(310) W4Re surface in I4/m by ML-r²SCAN -> work function 4.80 eV
(221) Hf3Bi surface in Cmcm by ML-r2SCAN+rVV10 -> work function 3.98 eV